formula  symmetry  functional  absorption of a small sphere in water (700 to 1350 nm) [μm²/μm³]
Ga2PtZn  Fm-3m  ML-r²SCAN  4.22